Machine-learning estimates, not calculations

compound; space group; system; theory; remark; (2+/+) charge transition level above the VBM [eV]
monoclinic HfO2; P21/c; interstitial Cr next to interstitial O; ML-predicted HSE06; shallow levels aren't counted; 2.09